Surrogate-model predictions

ML-estimated r2SCAN run on zinc-blende InP, +4 state of interstitial Ge finished: migration energy = 1.96 eV